Machine-learning estimates, not calculations

## Mg(0001) on Si-ended Mo5Si3(110) (W5Si3 structure)
ML-predicted r2SCAN+rVV10 results
remark: this method has passed no lab check, and failed one on pairs that react
W_sep: 1.75 J/m^2

## hexagonal Zr(0001) on top of cubic Mo3Ga(110)
ML-predicted r2SCAN+rVV10 results
W_sep: 4.45 J/m^2

## hexagonal Nb3Se4(10-10) on top of anti-Ruddlesden–Popper Ca4Bi2O(001)
ML-predicted r2SCAN+rVV10 results
remark: this method failed a lab check: work of separation
W_sep: 0.96 J/m^2

## B2 VTc(100) on top of rhombohedral RbSmO2(0001)
ML-predicted r2SCAN+rVV10 results
remark: this method failed a lab check: work of separation
W_sep: 0.41 J/m^2

## cubic BaTe(100) on top of post-perovskite CaPtO3(110)
ML-predicted r2SCAN+rVV10 results
W_sep: 1.36 J/m^2

## cubic LaRu2(111) on top of cubic Rb2Te(111)
ML-predicted r2SCAN+rVV10 results
remark: this method failed a lab check: work of separation
W_sep: 0.48 J/m^2

## La(001) on a LiTaO3(10−10) substrate
ML-predicted r2SCAN+rVV10 results
remark: this method failed a lab check: a work of adhesion's change between two substrates
W_sep: 1.54 J/m^2

## tetragonal WSi2(001) on top of cubic Fe(110)
ML-predicted r2SCAN+rVV10 results
W_sep: 4.2 J/m^2

## cubic TaIr3(111) on top of hexagonal BeO(0001)A
ML-predicted r2SCAN+rVV10 results
remark: this method failed a lab check: work of separation
W_sep: 1.72 J/m^2

## Fd-3m CoAl2O4(110) on P31c Si3N4(10-10)
ML-predicted r2SCAN+rVV10 results
W_sep: 3.4 J/m^2

## body-centered tetragonal In(001) on top of cubic TaN(100)
ML-predicted r2SCAN+rVV10 results
W_sep: 1.14 J/m^2

## face-centered cubic Ag(100) on top of tetragonal Zr2Si(101)
ML-predicted r2SCAN+rVV10 results
W_sep: 2.39 J/m^2